Machine-learning estimates, not calculations

monoclinic HfO2 (P21/c), La on Hf's site next to interstitial Ni / ML-DFT-HSE06 / binding energy (energy cost of separating the pair) for neutral pair from neutral constituents: 3.11 eV
bixbyite In2O3, defect pair of a Li substitutional on In and a missing In atom / ML-predicted DFT-HSE06 / binding energy (energy cost of separating the pair) for Fermi level at the host's own trapped hole's level: 0.86 eV
sapphire (Al2O3), defect pair of a Re substitutional on Al and the N interstitial / estimated DFT-HSE06 / binding energy (energy cost of separating the pair) for Re_Al^+ + N_i^0 ⇌ (Re_Al–N_i)^+: 1.78 eV
hexagonal GaN, defect pair of a Ta substitutional on Ga and the C interstitial / ML-estimated DFT-HSE06 / binding energy (energy cost of separating the pair) for n-type limit, EF = Ec: 1.83 eV
baddeleyite (ZrO2), defect pair of a Ta substitutional on Zr and the Ni interstitial / surrogate DFT-HSE06 / binding energy (energy cost of separating the pair) for Ta_Zr^+ + Ni_i^3+ ⇌ (Ta_Zr–Ni_i)^4+: -0.53 eV
4H-SiC (No. 186), defect pair of a Se substitutional on Si and a missing Si atom / ML-estimated DFT-HSE06 / binding energy (energy cost of separating the pair) for Se_Si^0 + v_Si^- ⇌ (Se_Si–v_Si)^-: 2.38 eV
InGaZnO4 (No. 10), defect pair of a Sb substitutional on Zn and a Si substitutional on In, long-range-ordered alloy / ML-predicted DFT-HSE06 / binding energy (energy cost of separating the pair) for Sb_Zn^3+ + Si_In^+ ⇌ (Sb_Zn–Si_In)^4+: -0.54 eV
monoclinic Ga2O3, defect pair of a Mn substitutional on Ga and a missing O atom / surrogate DFT-HSE06 / binding energy (energy cost of separating the pair) for Mn_Ga^0 + v_O^2+ ⇌ (Mn_Ga–v_O)^2+: 0.24 eV
alpha-quartz SiO2 (P3221), P on Si's site next to interstitial H / ML-estimated DFT-HSE06 / binding energy (energy cost of separating the pair) for EF = Ev + Eg/2: -0.01 eV
diamond cubic Si (Fd-3m), interstitial F next to interstitial H / ML-estimated DFT-HSE06 / binding energy (energy cost of separating the pair) for neutral pair from neutral constituents: 2.07 eV
diamond-cubic Ge, defect pair of a substitutional N impurity and the N interstitial / ML-predicted DFT-HSE06 / binding energy (energy cost of separating the pair) for N_Ge^0 + N_i^0 ⇌ (N_Ge–N_i)^0: 2.08 eV